Estimated by a model fitted to DFT

An As atom occupying an O site next to a Mg vacancy in MgO in Fm-3m was studied in estimated HSE06, where its charge-conserving binding energy for As_O(-1) + v_Mg(-2) → As_O–v_Mg(-3) equals -0.07 eV. Within surrogate HSE06, the Si_Al-Sr_Al pair in θ-Al2O3 is found to have a binding energy (positive if they attract) (Fermi level at mid-gap) of 0.72 eV. Within ML-estimated HSE06, the Te_Si-Co_i complex in c-Si is found to have an association energy for Te_Si(+2) + Co_i(+1) → Te_Si–Co_i(+3) of -0.83 eV. Within estimated HSE06, one Sr atom in place of a host Y atom adjacent to interstitial Be in cubic Y2O3 in Ia-3 is found to have a binding energy of the complex formed via Sr_Y(-1) + Be_i(+2) → Sr_Y–Be_i(+1) of 0.76 eV. Within ML-estimated HSE06, Cl on N's site next to P on N's site in hexagonal GaN is found to have an equilibrium binding energy at the valence band's top of -0.17 eV. A complex of Ga in place of one O atom and substitutional N on the O sublattice in hexagonal La2O3 was studied in ML-estimated HSE06, where its defect-pair binding energy for Ga_O(+5) + N_O(+1) → Ga_O–N_O(+6) equals 0.73 eV. Within ML-predicted HSE06, Be replacing a Hf atom paired with a F_i interstitial in baddeleyite-type HfO2 is found to have an energy gain upon Be_Hf(0) + F_i(-1) → Be_Hf–F_i(-1) of 1.98 eV. Within ML-estimated HSE06, B replacing a Si atom next to a Cu interstitial in 4H-SiC is found to have a binding energy evaluated at the valence band's top of 1.18 eV. The Co_i-Na_i pair in quartz-type GeO2 was studied in estimated HSE06, where its binding energy (positive if they attract) (Co_i(+2) + Na_i(+1) → Co_i–Na_i(+3)) equals -1.12 eV. Within estimated HSE06, substitutional germanium on the gallium sublattice beside substitutional fluorine on the arsenic sublattice in zinc-blende GaAs is found to have a complex binding energy, F_As(0) + Ge_Ga(+1) → F_As–Ge_Ga(+1) of 0.67 eV. A nearest-neighbor pair of Si at a Ge site and Pd in place of one Ge atom in Ge-I was studied in ML-HSE06, where its binding energy evaluated at the conduction band's bottom equals -0.07 eV. Within ML-predicted HSE06, silicon at an oxygen site paired with zirconium replacing a lanthanum atom in rhombohedral LaAlO3 is found to have a complex binding energy, Si_O(-1) + Zr_La(+1) → Si_O–Zr_La(0) of 1.02 eV. Within ML-HSE06, substitutional In on the Si site adjacent to the Zr-on-Si substitution in beta-Si3N4 is found to have a binding energy (positive if they attract) (Fermi level at the valence band's top) of 0.16 eV. Within ML-HSE06, substitutional Sn on the Ga site next to W on the Ga sublattice in β-Ga2O3 is found to have a pair binding energy at total charge +1 of -0.06 eV. Al on In's site next to Ca on In's site in bixbyite In2O3 was studied in estimated HSE06, where its neutral complex dissociation energy equals 0.44 eV. The Mo-on-Zn substitution and one Ni atom in an interstitial position side by side in cubic ZnS was studied in surrogate HSE06, where its binding energy associated with Mo_Zn(+1) + Ni_i(0) → Mo_Zn–Ni_i(+1) equals 0.33 eV.